Machine-learning estimates, not calculations

{"formula": "Pm-3n Mo3Ga(100) on Fm-3m TaN(100)", "xc": "ML-estimated r²SCAN+rVV10", "interface separation energy [J/m²]": 3.35}
{"formula": "P63/m Nb3S4(10-10) on Fm-3m Co2MnGe(110)", "xc": "ML-estimated r²SCAN+rVV10", "interface separation energy [J/m²]": 1.94}
{"formula": "TaAs(101) [I4_1md]/Mo2GaC(10-10) [P6_3/mmc] interface", "xc": "ML-estimated r²SCAN+rVV10", "interface separation energy [J/m²]": 2.27}
{"formula": "Tb(0001) [P6_3/mmc]/LaZn5(0001) [P6/mmm] interface", "xc": "ML-estimated r²SCAN+rVV10", "interface separation energy [J/m²]": 2.94}
{"formula": "AgCd2GaS4(110) [Pmn2_1]/Tm2O2S(0001) [P-3m1] interface", "xc": "ML-estimated r²SCAN+rVV10", "interface separation energy [J/m²]": 0.49}
{"formula": "FePt(001) [P4/mmm]/VP(10-10) [P6_3/mmc] interface", "xc": "ML-estimated r²SCAN+rVV10", "interface separation energy [J/m²]": 4.27}
{"formula": "Pd(111) on WB(112) (α-MoB structure)", "xc": "ML-estimated r²SCAN+rVV10", "remark": "this method has passed no lab check, and failed one on pairs that react", "work of interfacial separation per unit area [J/m²]": 4.15}
{"formula": "NiMnSb(111) [F-43m]/SiO2(10-10) [P3_221] interface", "xc": "ML-estimated r²SCAN+rVV10", "remark": "this method failed a lab check: work of separation", "interface separation energy [J/m²]": 2.57}